A machine-learned model estimated all of the following values to approximate the stated functional; they are not calculations or measurements. Some random noise has been added.

Property: complex binding energy for neutral defects (energy cost of separating the pair); system: C on Ge's site next to Zr on Ge's site in diamond-cubic Ge (Fd-3m); surrogate HSE value: 1.22 eV.
At the surrogate HSE level, the association energy (energy cost of separating the pair) for neutral defects for Be on Si's site next to interstitial Cr in diamond cubic Si (Fd-3m) is about 2.56 eV.
The association energy for neutral defects (positive = bound) for interstitial B next to interstitial W in diamond-cubic Ge (Fd-3m), according to surrogate HSE, is 1.9 eV.
What does surrogate HSE give for the interstitial trapping energy (energy before capture minus energy after, neutral charge states throughout) of the F interstitial held at a vacancy decorated with three Ge on adjacent substitutional sites in diamond cubic Si? 2.8 eV.
At the surrogate HSE level, the association energy (neutral defects, positive = bound) for a pair made of a Ni atom occupying a Si lattice site and Na in an interstitial position (Ni$_\text{Si}$–Na$_\text{i}$) in zinc-blende Si$_{0.5}$Ge$_{0.5}$ (an ordered alloy) is 1.78 eV.
The surrogate HSE result for the binding energy (positive if they attract) (between neutral defects) of the complex formed by a C interstitial and an As substitutional on Si in zinc-blende Si0.5Ge0.5 (compositionally ordered alloy) is 1.1 eV.
Based on surrogate HSE, the total complex binding energy (summed formation energies of the neutral constituents minus that of the neutral cluster) for a dopant-vacancy complex of composition BiMgV in Ge is estimated at 3.43 eV.
With exchange and correlation described by surrogate HSE, the binding energy Eb for neutral defects (isolated defects minus complex) for Bi on Si's site next to Y on Ge's site in zinc-blende SiGe (F-43m, an ordered alloy) is about 2.6 eV.
The surrogate HSE value of the binding energy of the added interstitial for interstitial Cl trapped by a vacant site bordered by one Si in substitutional positions in germanium (Ge) (remark: all defects neutral) is 3.64 eV.
We report the surrogate HSE attachment energy (one extra neutral interstitial joining a neutral cluster, positive if bound) for the defect in α-Ge made by adding the Mo interstitial to a vacant site bordered by three Si in substitutional positions as 3.43 eV.
In this work, the pairing energy (energy cost of separating the pair) for neutral pair from neutral constituents for a substitutional Nb impurity adjacent to a substitutional Mn impurity (Nb_Si–Mn_Si) in diamond cubic Si (Fd-3m) at the surrogate HSE level is 2.8 eV.
Surrogate HSE puts the binding energy (positive if they attract) (between neutral defects) for the iron–zirconium complex (Fe_Ge–Zr_Si) in zincblende SiGe (long-range-ordered alloy) at 1.53 eV.
The surrogate HSE value of the Eb for neutral defects (positive if bound) for a complex of substitutional Ca and substitutional Mg in Si is about 2.2 eV.
With surrogate HSE, the binding energy for neutral pair from neutral constituents (> 0 is attractive) for Be on Si's site next to Cd on Si's site in zinc-blende SiGe (F-43m, an ordered alloy) is 0.12 eV.
Surrogate HSE predicts the association energy (neutral pair from neutral constituents, positive means attraction) for the P<sub>Ge</sub>–N<sub>Ge</sub> complex in germanium to be about 1.3 eV.
Turning to a sulfur–platinum defect pair (S$_{i}$–Pt$_{Si}$) in zinc blende SiGe (F-43m, alloy in an ordered configuration), the surrogate HSE binding energy E$_{b}$ (energy cost of separating the pair) for neutral defects amounts to 0.8 eV.
For a system consisting of vanadium on Si's site next to interstitial Ru in diamond cubic Si (Fd-3m), the surrogate HSE binding energy (neutral pair from neutral constituents, energy released on pairing) is about 1.88 eV.
